These calculated values have been blurred a little, so none is exact

rutile germanium dioxide in P42/mnm, F on the O site paired with an O vacancy | approximate HSE06 hybrid DFT | binding energy (positive = bound) for Fermi energy at the valence band edge: -0.13 eV
HfO2 in Pca21, Ti on Hf's site next to interstitial O | approximate HSE06 hybrid DFT | binding energy (positive = bound) for Ti_{Hf}⁻ + O_{i}²⁻ ⇌ (Ti_{Hf}-O_{i})³⁻: -0.24 eV
corundum alumina, migration of the Si interstitial, q=0 | approximate HSE06 hybrid DFT | migration energy in the (0 0 1) plane: 2.22 eV
monoclinic gallium oxide, oxygen divacancy | approximate HSE06 hybrid DFT | binding energy (positive = bound) for V_{O}⁰ + V_{O}²⁺ ⇌ (V_{O}-V_{O})²⁺: 0.97 eV